Predictions of a model fitted to DFT

Sr16MgZn8Cd7S32 [Aea2, No. 41] by ML-r²SCAN => ε_elec from r2SCAN 4.9
HfIn4Au2SeS6 [I-4m2] by ML-r2SCAN+rVV10 and PBEsol+U => optical dielectric constant 10
HgSrO2 [C2/m] by ML-HSE => optical dielectric constant 3.5
CrXeF6 [P21/c] by ML-r2SCAN+U and HSE06 => optical dielectric constant 2.5